Estimated by a model fitted to DFT

Compound  Theory  Remark  Result
orthorhombic CaTi2O4(010)/tetragonal CuBSe2(110) interface  estimated r²SCAN+rVV10  this method failed a lab check: work of separation  interface separation energy 1.1 J m-2
orthorhombic YSi(010)/rhombohedral RbSmO2(10-11) interface  estimated r²SCAN+rVV10  this method failed a lab check: work of separation  interface separation energy 0.8 J m-2
I-42d CuBS2(101) on I4/mmm Ca4As2O(001)  estimated r²SCAN+rVV10  -  interface separation energy 1.4 J m-2
monoclinic CoGe(001)/L10 MnPt(001) interface  estimated r²SCAN+rVV10  -  interface separation energy 4.2 J m-2
P63/mmc Re(0001) on Cccm SrGa2Te4(010)  estimated r²SCAN+rVV10  this method failed a lab check: work of separation  interface separation energy 1 J m-2
trigonal HfTe2(0001)/orthorhombic Ca3GeO(011) interface  estimated r²SCAN+rVV10  this method failed a lab check: work of separation  interface separation energy 0.8 J m-2
L12 ScRh3(110)/cubic PbSe(110) interface  estimated r²SCAN+rVV10  this method failed a lab check: work of separation  interface separation energy 2.2 J m-2
Na(110) in contact with WSi2(110)  estimated r²SCAN+rVV10  this method has passed no lab check, and failed one on pairs that react  work of interfacial separation per unit area 1.4 J m-2
P63/mmc Ru(10-10) on P21/m HfSe3(001)  estimated r²SCAN+rVV10  this method failed a lab check: work of separation  interface separation energy 1.9 J m-2
La(111) in contact with LiGaO2(010)  estimated r²SCAN+rVV10  this method failed a lab check: a work of adhesion's change between two substrates  work of interfacial separation per unit area 2.3 J m-2
rhombohedral CuAlO2(01-12)/hexagonal NaO(10-10) interface  estimated r²SCAN+rVV10  -  interface separation energy 1.6 J m-2
β-Ta2N(10-10)/cubic MgAu(100) interface  estimated r²SCAN+rVV10  -  interface separation energy 2.8 J m-2
hexagonal Zr5Ge3(10-10)/cubic Rb2Se(110) interface  estimated r²SCAN+rVV10  this method failed a lab check: work of separation  interface separation energy 1 J m-2
orthorhombic IrSi(101)/orthorhombic CaAg(001) interface  estimated r²SCAN+rVV10  -  interface separation energy 2.4 J m-2
orthorhombic ScGe2(010)/chalcopyrite CuInTe2(110) interface  estimated r²SCAN+rVV10  this method failed a lab check: work of separation  interface separation energy 1.2 J m-2
Pnma LaGaO3(001) on Pnma Sb2S3(100)  estimated r²SCAN+rVV10  -  interface separation energy 0.4 J m-2
cubic LuMg(110)/cubic TiN(100) interface  estimated r²SCAN+rVV10  -  interface separation energy 2.1 J m-2
rhombohedral LiPb(11-20)/β-PbF2(111) interface  estimated r²SCAN+rVV10  this method failed a lab check: work of separation  interface separation energy 0.8 J m-2
orthorhombic RuGa2(010)/trigonal MgI2(0001) interface  estimated r²SCAN+rVV10  -  interface separation energy 0.3 J m-2
trigonal SiTe2(10-10)/tetragonal Mo5Si3(110) interface  estimated r²SCAN+rVV10  -  interface separation energy 3 J m-2
cubic LaZn(110)/fcc Th(100) interface  estimated r²SCAN+rVV10  -  interface separation energy 1.8 J m-2
Fm-3m NdTe(100) on Fm-3m PbS(100)  estimated r²SCAN+rVV10  this method failed a lab check: work of separation  interface separation energy 0.7 J m-2
tetragonal TaTe4(100)/β-Mo2N(001) interface  estimated r²SCAN+rVV10  -  interface separation energy 1.6 J m-2
P4/mmm MnGa(001) on C2/c ZrMo2O8(001)  estimated r²SCAN+rVV10  this method failed a lab check: work of separation  interface separation energy 2.4 J m-2